However they are worded, all statements below give machine-learned estimates of the named method's results, not calculations or measurements. Some random noise has been added.

Next is Nb at a site normally held by Si and an extra Co atom between lattice sites side by side in Si, where ML-HSE06 puts the neutral-pair binding energy (positive when the pair is more stable than its separate neutral parts) at 1.4 eV.
Note that the ML-r2SCAN relaxed separation work (lower of the values for leaving the impurity on the film or on the substrate) for Ag(111) deposited over 6.3 N atoms per square nanometre on Ti-ended Mn5Si3-type Ti5Si3(0001) (remark: not checked against measurements) is 0.5 J/m2.
For C at a site normally held by Si at the buried interface of NbAu2-covered Si(111) (remark: an idealized interface), the dopant segregation energy (positive if the dopant prefers the semiconductor interior to every interface site) at the ML-r2SCAN level of theory is about -0.54 eV.
ML-HSE06 | a single Se2NV defect in Ge | overall cluster binding energy (all species neutral, positive when more stable than the fully separated parts) | 6.1 eV
The ML-r2SCAN functional places the interface segregation energy for the N-on-Si substitution at the plane of contact between Cd and SiGe(110) (remark: an idealized interface) at -1.9 eV.
The table lists the ML-HSE06 total cluster binding energy for a complex of one vacancy and one Bi and one Be on adjoining lattice sites in germanium (remark: all defects neutral) as 2.8 eV.
The ML-r2SCAN+rVV10 data give the relaxed work of separation for the interface between W(110) and CaO(110) (rock salt structure) containing 12.4 atoms of B per square nanometre (remark: this method failed a lab check: a work of adhesion's change between two substrates) as 2.76 J/m2.
Note that the ML-HSE06 binding energy (neutral pair relative to its separate neutral parts, positive if bound) for a defect pair in Si2N2O (Cmc21) with Sb occupying one O site next to As substituting for Si is 4.2 eV.
Based on ML-r2SCAN, the interfacial work of separation (both surfaces relaxed, impurity retained by the one that binds it more strongly) for a layer of TiN(001) on a substrate of ZrO2(100) (polar orthorhombic hafnia structure) with 2.3 atoms of F per square nanometre sandwiched between them (remark: not checked against measurements) is estimated at 1.4 J/m2.
In the ML-r2SCAN description of one Au atom in an interstitial position at the interface that Si(111) forms with NiGe (MnP type) (remark: an idealized interface), the bulk-to-interface transfer energy (dopant energy at the best interface site minus that in the semiconductor) is -1.6 eV.
The neutral-interstitial binding energy obtained with ML-HSE06 for one W atom in an interstitial position held at the BV complex in germanium is about 4.5 eV.
The ML-r2SCAN result for the segregation energy (negative when the best interface site is more stable than a site inside the semiconductor) of a single Cu interstitial sitting between the ScRh film and the Si(001) surface (remark: an idealized interface) is -1.4 eV.
For a substitutional Te atom at the interface of IrGa on Si(111) (remark: an idealized interface), ML-r2SCAN gives the best-site segregation energy as -2.2 eV.
For reference, the ML-r2SCAN energy of segregation (dopant at the optimal interface site minus dopant in the semiconductor) for the Cr_i defect at the boundary between SiGe(110) and a film of NiSi (MnP type) (remark: an idealized interface) is -1.7 eV.
The table lists the ML-r2SCAN segregation energy (minimum dopant energy over interface sites minus its energy within the semiconductor) for the Ga-on-Si substitution where V2B3 (relaxed from COD 1510956) meets Si(001) (remark: an idealized interface) as -1.0 eV.
This section concerns the Mo_i defect placed at the IrSn2-on-Si(110) interface (remark: an idealized interface), whose segregation energy (minimum dopant energy over interface sites minus its energy within the semiconductor) in ML-r2SCAN is -2.04 eV.
ML-r2SCAN predicts the segregation energy (final minus initial energy as the dopant leaves the semiconductor interior for the best interface site) for interstitial Cu at the interface between ZrN and Ge(001) (remark: an idealized interface) to be -1.9 eV.
With ML-HSE06, the total cluster binding energy for a complex of one vacancy and one Zn and two C on adjoining lattice sites in silicon (remark: all defects neutral) is 2.50 eV.
